Surrogate-model predictions

## monoclinic HfO2, Be_i defect next to N at a site normally held by O
ML-estimated HSE06 results
remark: shallow levels aren't counted
distance of the +7/+6 level below the conduction band: 5.36 eV

## Si-I, extra, interstitial H atom next to a Ni_i interstitial
ML-HSE06 results
complex binding energy with E_F at the conduction band's bottom: 0.6 eV

## bixbyite In2O3 in Ia-3, substitutional Ca on the In site and one Te atom in place of a host O atom side by side
surrogate HSE06 results
pair binding energy at total charge +3: 2.43 eV

## monoclinic ZrO2 in P21/c, chlorine on the oxygen site paired with niobium substituting for zirconium
ML-estimated HSE06 results
remark: shallow levels aren't counted
transition level above valence band (0/-1): 4.93 eV

## 3C-SiC, Pd on Si's site next to interstitial O
estimated HSE06 results
binding energy of the -1 complex: 0.68 eV

## bixbyite Y2O3, In_Y-F_i pair
ML-predicted HSE06 results
complex binding energy for total charge -2: -0.04 eV

## InP in F-43m, Re on interstitial sites [+1], zinc-blende
ML-r2SCAN results
diffusion barrier: 1.02 eV

## alpha-GaN, one B atom in place of a host Ga atom with substitutional B on the Ga site as its nearest neighbour
ML-predicted HSE06 results
remark: shallow levels aren't counted
position of the +1/0 level above the VBM: 0.6 eV

## bulk hexagonal BN, complex of a Li_B substitution and an extra, interstitial O atom
ML-estimated HSE06 results
remark: shallow levels aren't counted
(-1/-2) level measured from the valence band maximum: 3.33 eV

## tetragonal SrTiO3 in I4/mcm, Nb substituting for Sr as a nearest neighbour of an extra Mn atom between lattice sites
ML-HSE06 results
binding energy of the +5 complex: 0.2 eV

## wurtzite AlN, B_Al-La_Al pair
ML-estimated HSE06 results
binding energy (positive if they attract) (B_Al(0) + La_Al(0) + e⁻ → B_Al–La_Al(-1)): 0.67 eV

## theta-Al2O3 in C2/m, K_i defect and the Cd_Al substitutional defect side by side
ML-HSE06 results
E_B (neutral): 6.36 eV

## ZnO in P63mc, He migration by the interstitial mechanism, wurtzite, charge +2
ML-HSE06 results
migration barrier: 1.13 eV

## CaF2, Pt_i [+1], fluorite-type
surrogate r2SCAN results
rate-limiting migration barrier: 1.69 eV

## crystalline InGaZnO4, with Ga and Zn ordered in rows, lithium on the gallium site paired with a Mg_Zn substitution
ML-predicted HSE06 results
pair binding energy at total charge 0: 0.06 eV

## α-quartz SiO2, nearest-neighbour pair of substitutional C on the Si site and C at an interstitial site
estimated HSE06 results
energy released by the reaction C_Si(0) + C_i(0) → C_Si–C_i(0): 2.35 eV

## HfZrO4 in Pc, nearest-neighbor pair of substitutional W on the Hf sublattice and Ti replacing a Hf atom, an ordered alloy
estimated HSE06 results
complex binding energy for total charge -4: -0.15 eV

## rhombohedral perovskite LaAlO3, Ti_Al-N_i complex
ML-HSE06 results
binding energy (positive if they attract) (between neutral defects): 2.09 eV

## zinc-blende GaAs, H_i-H_i complex
ML-predicted HSE06 results
binding energy when E_F lies at mid-gap: 1.43 eV

## bixbyite Sc2O3, Sr-on-Sc substitution immediately neighbouring Al on the Sc sublattice
estimated HSE06 results
remark: shallow levels aren't counted
transition level above valence band (0/-1): 1.1 eV

## rutile GeO2 in P42/mnm, Cl on O's site next to interstitial C
ML-HSE06 results
binding energy with the Fermi level at the conduction band's bottom: 0.21 eV

## periclase (MgO), single O vacancy with an extra Ni atom between lattice sites as its nearest neighbour
ML-estimated HSE06 results
remark: shallow levels aren't counted
thermodynamic +3/+2 level above the valence band: 1.71 eV

## ZrSiO4 in I41/amd, Lu on Si's site next to Mo on Si's site
ML-predicted HSE06 results
remark: shallow levels aren't counted
distance of the 0/-1 level below the conduction band: 2.34 eV

## In0.5Ga0.5As, with In and Ga in alternate (001) planes (the real alloy is mostly random), Fe at a site normally held by In with the C_As substitutional defect as its nearest neighbour
surrogate HSE06 results
remark: shallow levels aren't counted
transition level for 0/-1 relative to the VBM: 0.03 eV

## β-Ga2O3, N interstitial beside Ag at a Ga site
estimated HSE06 results
defect-pair binding energy for Ag_Ga(0) + N_i(+1) → Ag_Ga–N_i(+1): 1.46 eV

## cuprite Cu2O, As interstitial carrying total charge +5
ML-estimated r2SCAN results
kinetic barrier to long-range diffusion: 1.41 eV

## diamond, one Ag atom in place of a host C atom immediately neighbouring Au at a site normally held by C
surrogate HSE06 results
remark: shallow levels aren't counted
+1/0 level, VBM-referenced: 0.75 eV

## germanium, Te on Ge's site next to interstitial Ge
ML-predicted HSE06 results
neutral binding energy: 0.57 eV

## bulk 2H-MoS2, interstitial vanadium diffusion, 1+ charge state
estimated r2SCAN meta-GGA results
migration barrier: 1.17 eV